Learned estimates of DFT results

GeVO4 in I41md, (112) slab by ML-r²SCAN → ionization energy 6.0 eV
KCd2F5 in P21/c, (010) surface by ML-r²SCAN → ionization energy 7.7 eV
Tl3NbTe4 in I-43m, (110) surface by ML-r²SCAN → ionization energy 5.1 eV
BaCaB2O5 in Pbca, (001) surface by ML-r²SCAN → ionization energy 5.2 eV
LaMnGaO5 in Pbam, (130) surface by ML-r²SCAN → ionization energy 5.5 eV
copper(II) gallate in Pnma, (121) slab by ML-r2SCAN+rVV10 → ionization energy 6.3 eV
TiSi2O6 in P43212, (100) surface by ML-r²SCAN → ionization energy 7.4 eV
Zr2NaN3 in C2/m, (100) slab by ML-r2SCAN+rVV10 → ionization energy 3.8 eV
InBSe3 in P21/c, (110) slab by ML-r²SCAN → ionization energy 5.7 eV
Al2ScLuO6 in Ibca, (011) slab by ML-r²SCAN → ionization energy 6.1 eV
Li12K3AgSi4O16 in I4/m, (001) slab by ML-r²SCAN → ionization energy 4.2 eV
Nd3LaLi3PS6 in P-1, (01-1) slab by ML-r2SCAN+rVV10 (remark: 4f levels left out) → ionization energy 4.7 eV
GeNCl in R3m, (11-20) slab by ML-r2SCAN+rVV10 → ionization energy 6.8 eV
GaCoS3 in R3m, (10-11) slab by ML-r²SCAN → ionization energy 5.7 eV
FeWN3 in Pna21, (100) surface by ML-r²SCAN → ionization energy 5.7 eV
Cr2BiNaO8 in I-4m2, (107) slab by ML-r2SCAN+U → ionization energy 7.7 eV
Bi3TlTe2I6 in P-1, (001) slab by ML-r2SCAN+rVV10 → ionization energy 6.1 eV
strontium metasilicate in C2/c, (10-1) slab by ML-r²SCAN → ionization energy 6.6 eV
Ga12CdCs4Sb6P4 in I-43m, (110) slab by ML-r²SCAN → ionization energy 3.8 eV
wadeite-type HfRb2Si3O9, (12-30) slab by ML-r²SCAN → ionization energy 5.8 eV
Mn11As4Se5 in Cmme, (001) surface by ML-r2SCAN+rVV10 → ionization energy 5.1 eV
Zr2Li2O5 in Ccc2, (010) slab by ML-r²SCAN → ionization energy 6.2 eV
AgYCaS3 in Pnma, (101) slab by ML-r2SCAN+rVV10 → ionization energy 5.4 eV
Sc3CuO5 in C2/c, (110) slab by ML-r²SCAN → ionization energy 4.8 eV